Estimates from a network trained on simulations for known or invented materials (not calculations):

ADP (ADP) [I$\bar{4}$2d, tetragonal] by ML-DFT-HSE06 => electronic polarisability 7.6 Å³ per formula unit
Cs$_7$Rb$_2$Ga$_{18}$AgP$_4$ [P$\bar{1}$, triclinic] by ML-DFT-r2SCAN => electronic polarisability 85 Å³ per formula unit
ZnPa$_2$O$_6$ [P$\bar{3}$1m, trigonal] by ML-DFT-HSE06 => electronic polarisability 15.3 Å³ per formula unit
Cs$_2$Te$_2$(SeO$_3$)$_3$F$_2$ [Cm, monoclinic] by ML-DFT-r2SCAN => electronic polarisability 34.6 Å³ per formula unit
C$_3$H$_3$MnRbO$_6$ [P2$_1$3, cubic] by ML-DFT-HSE06 => electronic polarisability 13.4 Å³ per formula unit
nickel diselenite [C2/c, monoclinic] by ML-r²SCAN+rVV10 and HSE06 => electronic polarisability 12.1 Å³ per formula unit
FeSnO(BO3) [Pnma, #62] by ML-DFT-r2SCAN => electronic polarisability 11.6 Å³ per formula unit
Cu2BeSiS4 [I-4] by ML-r²SCAN and HSE06 => electronic polarisability 19.7 Å³ per formula unit
Ga$_{10}$P$_6$Se$_3$S$_3$ [P$\bar{1}$, triclinic] by ML-DFT-HSE06 => electronic polarisability 64.0 Å³ per formula unit
TlLaSe$_2$ [R$\bar{3}$, rhombohedral] by ML-DFT-HSE06 => electronic polarisability 20.5 Å³ per formula unit
MnPt$_4$O$_8$ [C2/m, monoclinic] by ML-r²SCAN+U and HSE06 => electronic polarisability 26.6 Å³ per formula unit
sodamide [Fddd, orthorhombic] by ML-DFT-HSE06 => electronic polarisability 3.53 Å³ per formula unit
MgCdSn2P4 [I-4] by ML-r²SCAN and r²SCAN+rVV10 => electronic polarisability 35.6 Å³ per formula unit
Sr$_2$BaWO$_6$ [C2/m, monoclinic] by ML-DFT-HSE06 => electronic polarisability 17.8 Å³ per formula unit
Mg$_3$ZnCdS$_5$ [Cc, monoclinic] by ML-DFT-HSE06 => electronic polarisability 27.2 Å³ per formula unit
K$_2$HfSi$_6$O$_{15}$ [P$\bar{1}$, triclinic] by ML-DFT-r2SCAN => electronic polarisability 27.5 Å³ per formula unit
FeAl$_2$Te$_4$ [I$\bar{4}$2m, tetragonal] by ML-r²SCAN+rVV10 and PBEsol+U => electronic polarisability 35.9 Å³ per formula unit
FeCrAsO$_6$ [P4$_2$nm, tetragonal] by ML-r²SCAN+U and HSE06 => electronic polarisability 12.5 Å³ per formula unit
MgMnF$_6$ [R$\bar{3}$, rhombohedral] by ML-DFT-HSE06 => electronic polarisability 7.1 Å³ per formula unit
KSrV$_2$O$_6$F [Immm, orthorhombic] by ML-DFT-HSE06 => electronic polarisability 16.1 Å³ per formula unit
Tl$_2$InAlF$_6$ [R$\bar{3}$, rhombohedral] by ML-DFT-HSE06 => electronic polarisability 17.5 Å³ per formula unit
CaAl$_2$Te$_3$S [R3m, rhombohedral] by ML-DFT-r2SCAN => electronic polarisability 32.3 Å³ per formula unit
hafnium oxysulfide [P2$_1$/c, monoclinic] by ML-DFT-HSE06 => electronic polarisability 6.9 Å³ per formula unit
Ca3Fe4(PO4)6 [P-3m1] by ML-DFT-HSE06 => electronic polarisability 45.0 Å³ per formula unit
monosodium phosphate [Pna2$_1$, orthorhombic] by ML-DFT-r2SCAN => electronic polarisability 6.13 Å³ per formula unit
KCuHgSiTe$_4$ [P3$_1$, trigonal] by ML-DFT-HSE06 => electronic polarisability 42.6 Å³ per formula unit
AuGaTe2 [I-42d] by ML-r²SCAN and r²SCAN+rVV10 => electronic polarisability 22.5 Å³ per formula unit
BaCa2S3 [P-3m1] by ML-r²SCAN and r²SCAN+rVV10 => electronic polarisability 20.4 Å³ per formula unit
Y$_2$CdF$_8$ [C2/m, monoclinic] by ML-r²SCAN+U and HSE06 => electronic polarisability 10.8 Å³ per formula unit
Cu$_2$Al$_2$SSe$_3$ [C2, monoclinic] by ML-DFT-r2SCAN => electronic polarisability 25.8 Å³ per formula unit
Ba$_7$Bi(CO$_3$)$_6$ [R$\bar{3}$, rhombohedral] by ML-DFT-HSE06 => electronic polarisability 55.7 Å³ per formula unit
Mg$_3$WO$_6$ [P2$_1$/c, monoclinic] by ML-DFT-r2SCAN => electronic polarisability 12.3 Å³ per formula unit